Machine-learning estimates, not calculations

Formula, Case, Functional, Pair binding energy for a Fermi level at the conduction band's bottom [eV]
monoclinic HfO2, complex of Ag at a Hf site and a Na atom at an interstitial site, ML-HSE06, 1.23